Within ML-DFT-r2SCAN, a Ta₃Sn/AlSb(001) stack is found to have an interfacial energy of 1.0 J m⁻².
an IrSi/InP(110) stack was studied in ML-DFT-r2SCAN, where its interfacial energy equals 1.2 J m⁻².
VIr on Ga2AsSb(001) was studied in ML-DFT-r2SCAN, where its interfacial energy equals 1.1 J m⁻².
Within ML-DFT-r2SCAN, WRh3 on Ga2AsP(001) is found to have an interfacial energy of 0.6 J m⁻².
Within ML-DFT-r2SCAN, an YB₂/ZnO(10-10) stack is found to have an interfacial energy of -2.6 J m⁻².
Within ML-DFT-r2SCAN, a HfPd₃/Ga₂AsP(001) stack is found to have an interfacial energy of 1.2 J m⁻².
IrGe on BAs(110) was studied in ML-DFT-r2SCAN, where its interfacial energy equals 1.2 J m⁻².
Within ML-DFT-r2SCAN, NbSn2 on β-Ga2O3(001) is found to have an interfacial energy of 0.8 J m⁻².
Sc2Sb on O-terminated diamond(001) was studied in ML-DFT-r2SCAN, where its interfacial energy equals -5.9 J m⁻².
Within ML-DFT-r2SCAN, Ir2P on GaP(001) is found to have an interfacial energy of 0.8 J m⁻².
AuIn2 on InGaP2(110) was studied in ML-DFT-r2SCAN, where its interfacial energy equals 0.7 J m⁻².
a RhSi/InP(100) stack was studied in ML-DFT-r2SCAN, where its interfacial energy equals 1.2 J m⁻².
Within ML-DFT-r2SCAN, a Fe₃Ge/AlGaAs₂(110) stack is found to have an interfacial energy of 2.2 J m⁻².
a TaTe₂/GaAs(100) stack was studied in ML-DFT-r2SCAN, where its interfacial energy equals 0.8 J m⁻².
a TiRh₃/In₂AsP(110) stack was studied in ML-DFT-r2SCAN, where its interfacial energy equals 0.3 J m⁻².
Within ML-DFT-r2SCAN, a Pd₂Ga/Ge(100) stack is found to have an interfacial energy of 0.7 J m⁻².